Estimated by a model fitted to DFT

{"formula": "SnO2", "case": "-1 state of diffusing Br interstitials, rutile", "xc": "ML-predicted HSE06", "migration barrier [eV]": 0.49}
{"formula": "CdTe", "sg": "F-43m", "case": "Ru_i carrying total charge +2, zinc-blende", "xc": "surrogate HSE06", "diffusion barrier [eV]": 0.83}
{"formula": "TiSi2", "sg": "Fddd", "case": "Re(Si) diffusing via V(Si), C54", "xc": "ML-predicted r2SCAN", "migration barrier [eV]": 1.93}
{"formula": "BeO", "case": "mobile interstitial Ti in the +4 charge state, wurtzite", "xc": "surrogate r2SCAN", "rate-limiting migration barrier [eV]": 2.29}